README: all listed values are machine-learned estimates of what the stated method would give and should not be cited as calculations or measurements. Some random noise has been added.

Modelling Ru on Si's site next to Ti on Si's site in diamond cubic Si (Fd-3m) with ML-estimated HSE06, one finds that the binding energy (positive if they attract) (between neutral defects) is 1.4 eV.
Based on ML-estimated r2SCAN+rVV10, the relaxed separation work (lower of the values for leaving the impurity on the film or on the substrate) for a film of Au(111) on RhSi(001) with Ti at 0.20 monolayer coverage at the interface (remark: this method has passed no lab check, and failed one on pairs that react) is estimated at about 2.54 J/m^2.
Within the ML-estimated HSE06 approximation, the pair binding energy (> 0 is attractive) for neutral defects for a nearest-neighbor Sc$_{Si}$–Sn$_{Ge}$ pair in zinc-blende Si$_{0.5}$Ge$_{0.5}$ (chemically ordered alloy) takes the value 0.8 eV.
Result for an interface between Nb and SiGe(001) containing an extra Na atom between lattice sites (remark: an idealized interface), ML-estimated r²SCAN level, interface segregation energy: about -1.14 eV.
Applied to Au(001) in contact with Ru-terminated RuSi(111) across an interface containing Mn impurities at 4.3e14 cm⁻² (remark: this method has passed no lab check, and failed one on pairs that react), ML-estimated r2SCAN+rVV10 gives the relaxed separation work as about 3.2 J/m^2.
What does ML-estimated r²SCAN give for the bulk-to-interface segregation energy of an extra Mo atom between lattice sites at an interface site in the Tm/SiGe(001) stack (remark: an idealized interface)? -1.5 eV.
[ML-estimated HSE06] The capture energy (drop in energy on adding one neutral interstitial to the neutral cluster) for the As3V complex in Si after capturing the Pd_i defect is 3.0 eV.
Evaluating the E_bind for neutral pair from neutral constituents (isolated defects minus complex) for the Ru-Pt pair (Ru_i–Pt_Zn) in wurtzite zinc(II) oxide with ML-estimated HSE06 gives 3.3 eV.
The ML-estimated r²SCAN result for the segregation energy (minimum dopant energy over interface sites minus its energy within the semiconductor) of interstitial vanadium in the interfacial region of RuZn3/Si(001) (remark: an idealized interface) is about -2.4 eV.
Q: What is the ML-estimated r²SCAN relaxed work of separation (cost per unit area of detaching the film, with the impurity on the more favourable face) for Cr(110) in contact with VN(110) across an interface containing C impurities at 8.4e14 cm⁻² (remark: not checked against measurements)? A: 2.7 J/m^2.
Applied to Al(i)–Sc(La) in rhombohedral LAO (#167), ML-estimated HSE06 gives the binding energy (positive if they attract) (between neutral defects) as 2.92 eV.
The ML-estimated r2SCAN+rVV10 result for the work of separation (relaxed separated slabs minus the joined interface, per unit area, with the impurity on its preferred side) of the Al3Sc(111)/Al-terminated Ta2AlC(0001) interface after the addition of C at 0.81 monolayer coverage (remark: this method has passed no lab check, and failed one on pairs that react) is 2.5 J/m^2.
Using ML-estimated r²SCAN, we find that the separation energy per unit area (after relaxation, impurity kept on the side that minimizes the energy) for the Y(0001)/Mo-terminated Mo2B(001) boundary decorated with an amount of O equivalent to 1.25 ML (remark: not checked against measurements) is about 1.3 J/m^2.
For the HfSn (relaxed from COD 2310242)/Si(001) heterointerface hosting an extra vanadium atom between lattice sites (remark: an idealized interface), ML-estimated r²SCAN gives the dopant segregation energy (positive if the dopant prefers the semiconductor interior to every interface site) as -2.56 eV.
With the ML-estimated r²SCAN functional, the relaxed work of separation (cost per unit area of detaching the film, with the impurity on the more favourable face) for the TiAl(101)/CaZrO3(001) boundary decorated with S impurities at 9.8e14 cm⁻² (remark: not checked against measurements) works out to 0.8 J/m^2.
